Properties predicted by machine learning (not first-principles results)

When rhombohedral Pt5Se4S (R-3m, #166) is calculated with ML-PBEsol, the room-temperature resistivity is 20.6 micro-ohm cm.
We ran ML-r²SCAN+rVV10 with HSE06 band edges on 1L-HfSe2 supported on Mg(10-10) (remark: this method failed a lab check) and found that its Schottky barrier height for electrons is 0.16 eV.
When chalcopyrite silver gallium telluride is calculated with ML-r²SCAN+rVV10 (remark: without LO-TO splitting), the highest phonon wavenumber at q = 0 (without LO–TO splitting) is 204 cm-1.
When trigonal strontium yttrium selenide SrY2Se3 (P-3m1, #164) is calculated with ML-r²SCAN+rVV10, the estimated band gap Eg is 0.00 eV.
When substitutional F on the O site in orthorhombic lithium iridate (Li2IrO3) (Cmc21, #36) (under the most favorable growth conditions for the defect) is calculated with ML-r²SCAN with HSE06 band edges (remark: further charges may be stable), the defect formation energy at mid-gap is 1.30 eV.
We ran ML-r²SCAN+rVV10 on trigonal SrMg2Sb2(0001) on tetragonal WSi2(101) (remark: this method failed a lab check) and found that its work of separation is 1.40 J/m^2.
We ran ML-HSE06 on monoclinic C6H8O4Zn (P2/c, #13) and found that its estimated band gap Eg is 6.32 eV.
When the junction between Ge and In0.3125Al0.6875As0.5Sb0.5 on a (001) GaAs substrate is calculated with ML-HSE06 + spin-orbit coupling (remark: this method failed a lab check), the band offset VBM(Ge) − VBM(In0.3125Al0.6875As0.5Sb0.5) is 0.16 eV.